Approximate values from a learned model for real and hypothetical materials.

ML-r2SCAN+rVV10 predicts that MnP2S6 [R3] (at 300 K) has a lattice thermal conductivity (c) of 2.05 W/(m K). ML-r²SCAN predicts that GaNb4 [Fmmm, No. 69] has a permittivity at 633 nm (ε2) of 26.2. ML-r²SCAN predicts that NbAlNi2O6 [I4/m, No. 87] has an estimated least direct gap slope with log volume of -0.04 eV. ML-HSE06 gives Ta2CaSr3O9 [R-3, No. 148] an estimated least direct gap of 5.65 eV.